Estimates, from a fitted model

For each compound: ML-estimated formation enthalpy [eV/atom]; ML-estimated room-temperature thermal conductivity [W/(m K)]; ML-estimated bulk modulus [GPa]
AgAuS2 -0.08 1.12 42
Ge<sub>3</sub>Ir -0.11 9.0 130
Na<sub>3</sub>O -0.99 71 22
NaP<sub>3</sub> -0.25 3.14 19
Ta<sub>3</sub>GaO -0.95 13.8 230
Mn<sub>3</sub>Mo -0.04 10.4 150
MgSeO<sub>4</sub> -1.67 5.2 62
Al<sub>2</sub>ZrZn -0.53 56 100
Ni2Sn -0.23 29.7 160
W<sub>3</sub>Ge 0.00 32.8 290
SrGeF<sub>6</sub> (R-3m) -3.34 2.71 58
Sc<sub>2</sub>Si<sub>4</sub>S<sub>11</sub> -1.19 3.56 23
SbBO<sub>4</sub> (I4<sub>1</sub>/amd) -2.04 26.2 140
LiSb<sub>2</sub> -0.30 6.5 33
PH<sub>4</sub>BrO<sub>4</sub> -1.38 1.42 20
TlI<sub>3</sub> -0.34 0.444 10
Na<sub>3</sub>WO<sub>3</sub>F -2.30 2.63 58
Ni<sub>4</sub>S<sub>4</sub>Ag<sub>2</sub>O<sub>13</sub> -1.20 1.92 65
Hf<sub>7</sub>P<sub>3</sub> -1.05 6.8 150
CeTiPO6 -3.27 2.94 120
MnSCl<sub>4</sub> -0.89 1.57 16
Ca2F7Sc -4.23 3.32 76
EuF<sub>13</sub> -1.15 1.54 11
OsBr<sub>3</sub> -0.36 2.71 19